Formula  Functional  Remark  Result
glassy Ga16Ge11Te73  ML-r2SCAN+D3  a learned potential made the glass  formation energy E_f -0.06 eV per atom
rhombohedral InBO3(10-14) on tetragonal SmSF(001)  ML-r2SCAN+rVV10 with HSE06 band edges  4f levels left out  valence-band edge of InBO3 above that of SmSF -1.61 eV